Rough figures, taken from calculations and perturbed at random.

Approximate HSE06 with spin–orbit coupling puts the energy change on segregation from the bulk for the P-doped a-Co0.50Si0.50/Si contact (sample 2, dopant on Si site 3 in plane 3, with 4 Si neighbors) at about -0.98 eV.
For Al for Si in plane 3 (site 4, with 1 Ti and 4 Si as neighbours) at a contact of amorphous Ti0.50Si0.50 on Si, sample 1, the approximate HSE06 with spin–orbit coupling energy change on segregation from the bulk is -1.75 eV.
[approximate HSE06 with spin–orbit coupling] The energy change on segregation from the bulk for the Sb-doped a-Ti0.50Si0.50/Si contact (sample 14, dopant on Si site 1 in plane 3, with 4 Si neighbors) (remark: the film changed) is about -0.9 eV.
Checked the approximate HSE06 with spin–orbit coupling energy change on segregation from the bulk for sample 13 of Si0.5Ge0.5 contacted by amorphous Ti0.50(Si,Ge)0.50 with the Si atom at site 1 of plane 3 (adjacent to 1 Ge and 3 Si) replaced by Sn and got about 0.02 eV.
In the approximate r2SCAN (VASP, relaxed) description of Ga substituting for Si in atomic layer 1 (site 1, coordinated by 1 Ti, 1 Ge and 3 Si) in sample 17 of an amorphous Ti0.50(Si,Ge)0.50 contact on Si0.5Ge0.5, the energy change on segregation from the bulk is about -0.68 eV.
The table lists the approximate HSE06 with spin–orbit coupling energy change on segregation from the bulk for the Al-doped a-Pt0.50Si0.50/Si contact (sample 2, dopant on Si site 4 in plane 2, with 4 Si neighbors) as -0.6 eV.
Property: energy change on segregation from the bulk; system: Al substituting for Si in atomic layer 2 of the interface between amorphous Ti0.50Si0.50 and Si (site 1, coordinated by 1 Ti and 4 Si, sample 11); approximate r2SCAN (VASP, relaxed) value: -1.36 eV.
Our approximate r2SCAN (VASP, unrelaxed, k points: 4, spin orbit: False) estimate of the energy change on segregation from the bulk for the indium dopant replacing germanium at site 3 of atomic plane 5 (coordinated by 2 Ge and 2 Si) at the interface between Si0.5Ge0.5 and amorphous Ti0.50(Si,Ge)0.50, sample 10 is -0.12 eV.
With approximate r2SCAN (VASP, relaxed), the energy change on segregation from the bulk for In for Si in plane 3 (site 3, with 4 Si as neighbours) at a contact of amorphous Ti0.50Si0.50 on Si, sample 7 is about -0.89 eV.
At the approximate r2SCAN (VASP, relaxed) level, the energy change on segregation from the bulk for As for Si in the film (site 13, with 6 Ti and 2 Si as neighbours) at a contact of amorphous Ti0.50Si0.50 on Si, sample 6 is -0.67 eV.
Question: For the Se-doped a-Ti0.50Si0.50/Si contact (sample 19, dopant on Si site 1 in plane 1, with 4 Si neighbors), what is the energy change on segregation from the bulk in approximate r2SCAN (VASP, relaxed, k points: 4)? Answer: about -1.1 eV.
According to approximate r2SCAN (VASP, unrelaxed, k points: 4), the energy change on segregation from the bulk for S for Si in plane 4 (site 1, with 1 Ge and 3 Si as neighbours) at a contact of amorphous Ti0.33(Si,Ge)0.67 on Si0.5Ge0.5, sample 4 equals -0.42 eV.
Density functional theory with approximate r2SCAN (VASP, relaxed) puts the energy change on segregation from the bulk for S substituting for Ge in atomic layer 2 of the interface between amorphous Ti0.50Ge0.50 and Ge (site 3, coordinated by 1 Ti and 4 Ge, sample 1) at -1.5 eV.
